Approximate values from a learned model for materials that may not exist.

When Y2Nb3CdCN6 (P2221) is calculated with ML-r2SCAN, quasi-harmonic to first order, the mean linear thermal expansion at 300 K by r2SCAN is 8 10⁻⁶/K.
We ran ML-r2SCAN, quasi-harmonic to first order on SrAl2SiSe6 (P1) and found that its mean linear thermal expansion at 300 K by r2SCAN is 14 10⁻⁶/K.
When cubic ordered ZnTe0.75Se0.25 (P-43m) is calculated with ML-r2SCAN+rVV10, quasi-harmonic to first order, the mean linear thermal expansion at 300 K by r2SCAN is 8 10⁻⁶/K.
When tetragonal Nb3 Pd1 Ta4 (P4/mmm) is calculated with ML-r2SCAN, quasi-harmonic to first order, the mean linear thermal expansion at 300 K by r2SCAN is 7 10⁻⁶/K.
When Li15Be3Co2C10 (C2/m) is calculated with ML-r2SCAN meta-GGA, the mean linear thermal expansion at 300 K is 19 ppm/K.
When FeZn3N4 (C2/m) is calculated with ML-r2SCAN, quasi-harmonic to first order, the mean linear thermal expansion at 300 K by r2SCAN is 7 10⁻⁶/K.
We ran ML-r2SCAN, quasi-harmonic to first order on Sr29La2O32 (F-43m) and found that its mean linear thermal expansion at 300 K by r2SCAN is 11 10⁻⁶/K.
We ran ML-r2SCAN, quasi-harmonic to first order on cubic Co13 Cu16 (I-43m) and found that its mean linear thermal expansion at 300 K by r2SCAN is 14 10⁻⁶/K.